# Neural-network predictions for materials that may not exist (not simulated directly)

Calculations on Sb4Se5 (space group I4/m) with ML-DFT (r2SCAN) yield a bulk modulus B0 of 37.3 GPa. With ML-DFT (r2SCAN), we obtain for In4SSb4Zn (space group R3m) a bulk modulus B0 of 46.0 GPa. With ML-DFT (r2SCAN), we obtain for Ag4BiMg (space group F-43m) a bulk modulus B0 of 81 GPa. Calculations on Al7MnO48W12 (space group P1) with ML-DFT (r2SCAN) yield a bulk modulus B0 of 37.0 GPa.